Estimates for ideal, clean interfaces

P63/mcm Hf5Si3(10-11) on I41/amd TbVO4(100) by estimated r2SCAN+rVV10 (remark: this method failed a lab check: work of separation) => W$_{sep}$ 2.1 J m⁻²
Hf(10$\bar{1}$1) [P6$_{3}$/mmc]/HgF$_{2}$(100) [Fm$\bar{3}$m] by estimated r2SCAN+rVV10 (remark: this method failed a lab check: work of separation) => W$_{sep}$ 5.8 J m⁻²